README: all listed values are machine-learned estimates of what the stated method would give and should not be cited as calculations or measurements. Some random noise has been added.

According to estimated r2SCAN, the film-substrate work of separation (including relaxation, with the impurity remaining on the surface where it is more stable) for the Pd(001)-on-Y2SiO5(-111) (X2 oxyorthosilicate structure) interface carrying 6.6 Cr atoms per square nanometre (remark: not checked against measurements) equals 1.3 J/m2.
Turning to the Ag(001)/TaSi2(11-21) (C40 structure) interface after the addition of 2.6 N atoms per square nanometre (remark: not checked against measurements), the estimated r2SCAN relaxed separation work (lower of the values for leaving the impurity on the film or on the substrate) amounts to 1.4 J/m².
With estimated r2SCAN+rVV10, the relaxed work of separation (cost per unit area of detaching the film, with the impurity on the more favourable face) for MoSi2(001) (molybdenum disilicide structure) covered first with H impurities at 2.2e14 cm⁻² and then with Ag(001) (remark: this method has passed no lab check, and failed one on pairs that react) is 1.9 J/m2.
For an overlayer of Au(001) on HfO2(-111) (baddeleyite structure) with a sheet density of 3.4e14 Cl atoms per cm² at the buried interface (remark: this method failed a lab check: a work of adhesion's change between two substrates), the impurity-modified work of separation expected from estimated r2SCAN+rVV10 is 0.5 J/m².
Density functional theory with estimated r2SCAN puts the relaxed work of adhesion for a film of Sb(0001) on C54-type TiSi2(111) with 1.3e15 S atoms per square centimetre at the interface (remark: not checked against measurements) at 0.3 J/m².
As for the Cu(001)/rock salt-type TaN(001) junction incorporating F at a dose of 1.2e15 cm^-2 (remark: this method has passed no lab check, and failed one on pairs that react), the relaxed work of separation with estimated r2SCAN+rVV10 comes out at 1.05 J/m².
The value we adopt for the estimated r2SCAN+rVV10 relaxed separation work (lower of the values for leaving the impurity on the film or on the substrate) of rock salt-type TiN(001) coated with Ag(111), with C impurities at 7.1e14 cm⁻² at the boundary (remark: this method has passed no lab check, and failed one on pairs that react) is 1.6 J/m².
For the interface between TiAl(101) and Hf-ended orthorhombic perovskite-type SrHfO3(101) containing Mn at an areal density of 6.8 nm^-2 (remark: this method failed a lab check: a work of adhesion's change between two substrates), the estimated r2SCAN+rVV10 work of separation is 2.1 J/m2.
The estimated r2SCAN+rVV10 value of the work of separation (relaxed separated slabs minus the joined interface, per unit area, with the impurity on its preferred side) for the Nb(110)-on-TiO2-ended BaTiO3(001) (cubic perovskite structure) interface carrying 12.6 H atoms per square nanometre (remark: this method failed a lab check: a work of adhesion's change between two substrates) is 2.1 J/m2.
